Task: estimate the ML-r2SCAN result for germanium dissolved at low concentration in body-centered cubic Nb.
Answer: impurity solution energy relative to its pure element -1.02 eV

Q: What does ML-r2SCAN with HSE06's shift give for (Al2O3)0.602(Li2O)0.168(SiO2)0.23 glass (remark: a learned potential made the glass; this method failed a lab check)?
A: The predicted Tauc bandgap Eg is 5.78 eV.